Values estimated by a neural network for materials that may not exist (not first-principles results):

ZrTi3Si4 in Pm by ML-DFT (r2SCAN) => E_f -0.83 eV per atom